Neural-network predictions.

Ag4TeO4(SeO4) (space group Cc) by ML-r2SCAN => magnetic moment 0.00 μB per atom